ML estimates for real and hypothetical materials (not simulated directly).

Calculations on Fm-3m Pd(100) on Fm-3m Li2O(111) with ML-r²SCAN+rVV10 with HSE06 band edges (remark: this method failed a lab check) yield an n-type Schottky barrier of 4.5 eV.
With ML-r²SCAN+rVV10 with HSE06 band edges, we obtain for Sc2O3 (100) (Ia-3) with an Ag (111) (Fm-3m) overlayer (remark: this method failed a lab check) an n-type Schottky barrier of 2.4 eV.
With ML-r²SCAN+rVV10 with HSE06 band edges, we obtain for ZnSiO3 (010) (C2/c) with a Mo (100) (Im-3m) overlayer (remark: this method failed a lab check) an n-type Schottky barrier of 1.3 eV.
With ML-r²SCAN+rVV10 with HSE06 band edges, we obtain for LaAlO3 (11-20) (R-3c) with a ScSb (100) (Fm-3m) overlayer (remark: this method failed a lab check) an n-type Schottky barrier of 1.1 eV.
With ML-r²SCAN+rVV10 with HSE06 band edges, we obtain for BaMg2Sb2 (0001) (P-3m1) with a TiSi2 (010) (Cmcm) overlayer (remark: this method failed a lab check) an n-type Schottky barrier of 0.3 eV.
Calculations on P-6m2 NbN(10-12) on I4/mmm Ca4Bi2O(001), fit 2 with ML-r²SCAN+rVV10 with HSE06 band edges (remark: this method failed a lab check) yield an n-type Schottky barrier of 0.5 eV.
Calculations on CaSe (100) (Fm-3m) with a Sr (10-11) (P63/mmc) overlayer with ML-r²SCAN+rVV10 with HSE06 band edges (remark: this method failed a lab check) yield an n-type Schottky barrier of 0.2 eV.
Calculations on TlSbTe2 (10-14) (R-3m) with a TaMoN (001) (P4/nmm) overlayer with ML-r²SCAN+rVV10 with HSE06 band edges (remark: this method failed a lab check) yield an n-type Schottky barrier of -0.3 eV.
Calculations on In4Sn3O12 (100) (P-1) with a HfRu (100) (Pm-3m) overlayer with ML-r²SCAN+rVV10 with HSE06 band edges (remark: this method failed a lab check) yield an n-type Schottky barrier of -0.9 eV.
With ML-r²SCAN+rVV10 with HSE06 band edges, we obtain for IrAs3 (110) (Im-3) with an Au (111) (Fm-3m) overlayer (remark: this method failed a lab check) an n-type Schottky barrier of 1.1 eV.
With ML-r²SCAN+rVV10 with HSE06 band edges, we obtain for CaWO4 (112) (I41/a) with a Cu (110) (Fm-3m) overlayer (remark: this method failed a lab check) an n-type Schottky barrier of 1.0 eV.
Calculations on InGa3N4 (010) (Cm) [wurtzite (11-20)] with a LiTl (100) (Pm-3m) overlayer with ML-r²SCAN+rVV10 with HSE06 band edges (remark: this method failed a lab check) yield an n-type Schottky barrier of 0.3 eV.
Calculations on P-3m1 TiSe2(0001) on I41/amd YPO4(110) with ML-r²SCAN+rVV10 with HSE06 band edges (remark: this method failed a lab check) yield an n-type Schottky barrier of 4.5 eV.
With ML-r²SCAN+rVV10 with HSE06 band edges, we obtain for Bi2O2Se (112) (I4/mmm) with a TiSi2 (111) (Fddd) overlayer (remark: this method failed a lab check) an n-type Schottky barrier of -0.5 eV.
With ML-r²SCAN+rVV10 with HSE06 band edges, we obtain for BaSnO3 (110) (Pm-3m) with a TiSi2 (021) (Cmcm) overlayer, lattice match 2 (remark: this method failed a lab check) an n-type Schottky barrier of -0.6 eV.
With ML-r²SCAN+rVV10 with HSE06 band edges, we obtain for InP (110) (F-43m) with a Mg (0001) (P63/mmc) overlayer, lattice match 4 (remark: this method failed a lab check) an n-type Schottky barrier of 0.2 eV.